Compound, Functional, Remark, Valence band step from the second layer to the first layer [eV]
"In0.625Ga0.375As0.375P0.625/Ge interface, (001) orientation, at the in-plane lattice constant of Si0.25Ge0.75", ML-HSE06 with spin–orbit coupling, this method failed a lab check, -0.65
"In0.1875Ga0.8125Sb/In0.3125Ga0.6875Sb interface, (001) orientation, at the in-plane lattice constant of GaSb", ML-HSE06 with spin–orbit coupling, this method failed a lab check, -0.04
"Ge0.875Sn0.125/Si0.375Ge0.625 interface, (001) orientation, at the in-plane lattice constant of Si0.5625Ge0.4375", ML-HSE06 with spin–orbit coupling, this method failed a lab check, 0.66
ZnSe/AlAs on GaAs(001), ML-HSE06 with spin–orbit coupling, this method failed a lab check, -0.45
"In0.5625Al0.4375As0.375P0.625/GaSb interface, (001) orientation, at the in-plane lattice constant of In0.625Al0.375As", ML-HSE06 with spin–orbit coupling, this method failed a lab check, -1.16
In0.25Al0.75N/In0.3125Al0.6875N on GaN(0001), ML-HSE06 with spin–orbit coupling, this method failed a lab check, -0.17
"In0.1875Al0.8125N/Al0.875Ga0.125N interface, (10−10) orientation, at the in-plane lattice constant of GaN", ML-HSE06 with spin–orbit coupling, this method failed a lab check, 0.17
"Ge/Al0.3125Ga0.6875As0.1875P0.8125 interface, (001) orientation, at the in-plane lattice constant of GaAs", ML-HSE06 with spin–orbit coupling, this method failed a lab check, 1.01
"In0.1875Al0.125Ga0.6875As/AlP interface, (001) orientation, at the in-plane lattice constant of InAs", ML-HSE06 with spin–orbit coupling, this method failed a lab check, 0.58
Si0.6875Ge0.1875Sn0.125/Si0.125Ge0.875 on InP(001), ML-HSE06 with spin–orbit coupling, this method failed a lab check, -0.28
"ZnS0.4375Se0.5625/GaAs0.4375P0.5625 interface, (001) orientation, at the in-plane lattice constant of GaAs", ML-HSE06 with spin–orbit coupling, this method failed a lab check, -0.88
In0.125Al0.875P/Al0.0625Ga0.9375As0.75Sb0.25 on GaAs(001), ML-HSE06 with spin–orbit coupling, this method failed a lab check, -1.23
"Si0.6875Ge0.28125Sn0.03125/Si0.5Ge0.4375Sn0.0625 interface, (001) orientation, at the in-plane lattice constant of GaAs0.8125P0.1875", ML-HSE06 with spin–orbit coupling, this method failed a lab check, -0.14
"Mg0.3125Cd0.6875Te0.875Se0.125/In0.125Al0.875As0.6875Sb0.3125 interface, (001) orientation, at the in-plane lattice constant of InP", ML-HSE06 with spin–orbit coupling, this method failed a lab check, -0.06
"In0.8125Ga0.1875As0.75Sb0.25/InP interface, (110) orientation, at the in-plane lattice constant of GaSb", ML-HSE06 with spin–orbit coupling, this method failed a lab check, 0.50
AlP0.9375Sb0.0625/Al0.25Ga0.75As on Si0.25Ge0.75(001), ML-HSE06 with spin–orbit coupling, this method failed a lab check, -0.55
"Si/GaAs0.25P0.625Sb0.125 interface, (110) orientation, at the in-plane lattice constant of Ge", ML-HSE06 with spin–orbit coupling, this method failed a lab check, -0.05
"In0.25Ga0.75As0.6875Sb0.3125/Zn0.6875Cd0.3125S0.3125Se0.6875 interface, (001) orientation, at the in-plane lattice constant of InP", ML-HSE06 with spin–orbit coupling, this method failed a lab check, 1.22
In0.625Al0.25Ga0.125As/In0.625Al0.0625Ga0.3125As on InP(001), ML-HSE06 with spin–orbit coupling, this method failed a lab check, -0.10
"InAs0.5P0.5/In0.0625Al0.5625Ga0.375As0.5Sb0.5 interface, (001) orientation, at the in-plane lattice constant of InP", ML-HSE06 with spin–orbit coupling, this method failed a lab check, -0.30
"Zn0.6875Cd0.3125Se/Zn0.5Cd0.5Se interface, (001) orientation, at the in-plane lattice constant of GaAs", ML-HSE06 with spin–orbit coupling, this method failed a lab check, -0.02
"InAs/AlAs0.25Sb0.75 interface, (001) orientation, at the in-plane lattice constant of Al0.125Ga0.875Sb", ML-HSE06 with spin–orbit coupling, this method failed a lab check, -0.10
"GaSb/In0.5Ga0.5P interface, (001) orientation, at the in-plane lattice constant of GaAs", ML-HSE06 with spin–orbit coupling, this method failed a lab check, 1.57
"In0.0625Al0.0625Ga0.875N/Mg0.375Cd0.25Zn0.375O interface, (0001) orientation, at the in-plane lattice constant of ZnO", ML-HSE06 with spin–orbit coupling, this method failed a lab check, 0.23